These calculated values have been blurred a little, so none is exact.

The entry for substitutional S on Si site 2 (4 Si neighbors) in the film of the amorphous Ti0.50Si0.50/Si contact (sample 18) records the approximate r2SCAN (VASP, relaxed) ΦBn shift as about -0.71 eV.
Evaluating the ΦBn shift for B for Si in plane 5 (site 1, with 4 Si as neighbours) at a contact of amorphous Ti0.50Si0.50 on Si, sample 23 with approximate HSE06 + SOC gives about 1.0 eV.
At the approximate HSE06 + SOC (Ansatz) level, the ΦBn shift for As for Si in plane 3 (site 3, with 4 Si as neighbours) at a contact of amorphous Y0.33Si0.67 on Si, sample 4 is about -0.90 eV.
For P_Si at the a-Ni0.50(Si,Ge)0.50/Si0.5Ge0.5 contact (sample 3, plane 1, site 3, neighbors: 3 Ni, 2 Ge, 1 Si), the ΦBn shift expected from approximate HSE06 (VASP, unrelaxed) is -0.3 eV.
Going by approximate r2SCAN (Ansatz, on VASP's structure, cells: 2), the ΦBn shift for As for Si in plane 4 (site 2, with 4 Si as neighbours) at a contact of amorphous Co0.50Si0.50 on Si, sample 2 should be about -0.8 eV.
The ΦBn shift obtained with approximate r2SCAN (VASP, relaxed) for the antimony dopant replacing silicon at film site 5, next to 6 Ti and 2 Si atoms, in sample 23 of an amorphous Ti0.50Si0.50 contact to silicon is about 0.1 eV.
The ΦBn shift obtained with approximate HSE06 + SOC for the phosphorus dopant replacing silicon at film site 4, next to 5 Ti and 3 Si atoms, in sample 14 of an amorphous Ti0.50Si0.50 contact to silicon is -0.06 eV.
The approximate r2SCAN (VASP, relaxed) value of the ΦBn shift for Se substituting for Si in atomic plane 5 of the interface between amorphous Ti0.33(Si,Ge)0.67 and Si0.5Ge0.5 (site 2, coordinated by 3 Ge and 1 Si, sample 4) is about -0.51 eV.
For the ΦBn shift for the carbon dopant replacing silicon at film site 3, next to 5 Ti and 2 Si atoms, in sample 3 of an amorphous Ti0.50Si0.50 contact to silicon, the approximate r2SCAN (VASP, relaxed) value is 0.3 eV.
The ΦBn shift for Sb substituting for Si in atomic plane 3 of the interface between amorphous Ti0.50(Si,Ge)0.50 and Si0.5Ge0.5 (site 2, coordinated by 2 Ge and 2 Si, sample 12), according to approximate r2SCAN (Ansatz, on VASP's structure), is -0.8 eV.
Within approximate HSE06 + SOC, the ΦBn shift for C at film void site 3 (neighbors Ti ×3, Si ×3) in a-Ti0.50Si0.50/Si contact stack sample #17 comes to about -0.09 eV.
We report the approximate HSE06 + SOC ΦBn shift for B at film void site 3 (neighbors Ti ×1, Si ×3) in a-Ti0.50Si0.50/Si contact stack sample #1 as 0.08 eV.
The ΦBn shift that approximate HSE06 (Ansatz, unrelaxed) assigns to a-Ti0.50(Si,Ge)0.50/Si0.5Ge0.5 interface model 9 with As_Ge in plane 5 (site 3, first shell of 3 Ge and 1 Si) is about -1.00 eV.
